Neither calculated nor measured, every value below is a machine-learned model's estimate of what the named method would find. Some random noise has been added.

With the ML-predicted HSE06 functional, the association energy (energy released on pairing, with all species neutral) for one N atom in place of a host O atom and an interstitial Co atom side by side in α-Al2O3 works out to 6.1 eV.
For Te on the O sublattice directly beside one C atom in place of a host O atom in rock-salt MgO, ML-predicted HSE06 gives the neutral-pair binding energy as 1.15 eV.
Entry for a defect pair in BN (F-43m) with Ag at an interstitial site next to Ti substituting for B: ML-predicted HSE06 pair binding energy (energy of the isolated neutral defects minus that of the neutral pair) = 1.3 eV.
The predicted complex binding energy (sum of the two neutral formation energies minus that of the neutral pair) for Sb substituting for O in the first coordination shell of the Pt_i defect in orthorhombic Si2N2O, using ML-predicted HSE06, is 4.0 eV.
The short answer is that the ML-predicted HSE06 neutral binding energy (referenced to the two isolated neutral defects, positive if pairing is favoured) for one Fe atom in place of a host Hf atom as a nearest neighbour of Sn substituting for Hf in polar orthorhombic HfO2 is 0.9 eV.
For the pair binding energy (energy of the isolated neutral defects minus that of the neutral pair) for bixbyite Y2O3 with substitutional C on the O site sitting right next to S occupying one O site, the ML-predicted HSE06 value is 1.73 eV.
Checked the ML-predicted HSE06 pairing energy (isolated neutral defects minus neutral pair, positive if bound) for P at a site normally held by Zr next to an interstitial Mo atom in monoclinic ZrO2 and got 2.75 eV.
This section concerns an interstitial N atom taken up by a vacancy on the W sublattice in bulk 2H-WS2, whose neutral-pair binding energy (positive when the pair is more stable than its separate neutral parts) in ML-predicted HSE06 is 1.3 eV.
System: Ta substituting for In adjacent to As at a site normally held by P in InP (F-43m); functional: ML-predicted HSE06; binding energy (neutral pair relative to its separate neutral parts, positive if bound): 0.5 eV.
